# Properties predicted by machine learning for materials that may not exist (not calculations)

When Ga6Fe2TcSb8As4 in P-4m2 is calculated with ML-DFT-r2SCAN, the energy of formation is -0.08 eV per atom.
When Ag3Rb(SO4)Te in No. 26 is calculated with ML-DFT-HSE06, the energy of formation is -0.99 eV per atom.
When Cu2CoScO5 in No. 186 is calculated with ML-r2SCAN+U+rVV10, the energy of formation is -1.67 eV per atom.
When Zr2TiO4 in No. 227 is calculated with ML-DFT-r2SCAN, the energy of formation is -3.04 eV per atom.